Rough figures, taken from calculations and perturbed at random.

Note on crystalline W3Ta on amorphous Al2O3 (remark: a learned potential made the glass): unrelaxed work of adhesion with approximate r2SCAN meta-GGA is about 2.3 J/m².
We report the approximate r²SCAN+rVV10 rigid work of separation for monolayer WSe2 on Ag(111) as about 0.52 J/m².
Evaluating the unrelaxed work of adhesion for largely disordered Ca on amorphous HfO2 with 4.5 O/nm² between them (remark: a learned potential made the glass) with approximate r2SCAN meta-GGA gives 3.38 J/m².
Within approximate r2SCAN meta-GGA, the unrelaxed work of adhesion for largely disordered Zr₃Al/ZrO₂, with 7 interfacial O atoms per nm² (remark: a learned potential made the glass) comes to 2.84 J/m².
For single-layer h-BN supported on Mg(0001), we find the approximate r²SCAN+rVV10 rigid work of separation to be about 0.07 J/m².
